Values estimated by a neural network for materials that may not exist

crystal, space group, method, ρ(300 K) [micro-ohm cm]
orthorhombic RhB2, Pmmn, ML-DFT-r2SCAN, 22.8
cubic VW7, Im-3m, ML-DFT-r2SCAN, 5.4
orthorhombic ordered V2Sn0.5Si0.5C, I222, ML-DFT-r2SCAN, 45.2
Sc3MgCu2, P4/mmm, ML-DFT-r2SCAN, 28.9
monoclinic RuGa5Li7O6, P2/m, ML-DFT-r2SCAN, 31.9
tetragonal MgCu4Ca, P-4m2, ML-DFT-r2SCAN, 7.8
rhombohedral Ca2B4RuRh3, R-3m, ML-DFT-r2SCAN, 28.8
orthorhombic Zn3CuO3, Pmm2, ML-DFT-r2SCAN, 26.1
triclinic Tm7B6TeC8, P-1, ML-PBEsol with spin–orbit coupling, 39.9
Mg3Zn2Ga2Ni3, P21/m, ML-DFT-r2SCAN, 16.1
monoclinic ZnTa3B5, C2, ML-DFT-r2SCAN, 19.0
SrNi2P2, Pmmm, ML-DFT-r2SCAN, 27.7
triclinic CoGa11Y3Ge2, P-1, ML-DFT-r2SCAN, 38.4
tetragonal Ru4TaHfSc2, P4/mmm, ML-DFT-r2SCAN, 4.22
monoclinic In3Pt2Mg4, C2/m, ML-DFT-r2SCAN, 13.7
orthorhombic Mo5Si2, Pmmm, ML-PBEsol with spin–orbit coupling, 30.8